Machine-learning estimates, not calculations

Compound	System	Theory	Remark	Charge-state transition level (3+/2+) under the CBM [eV]
baddeleyite (zirconia)	$\mathrm{Si_{O}}$-$\mathrm{Co_{i}}$ pair	ML-predicted HSE	shallow levels aren't counted	2.63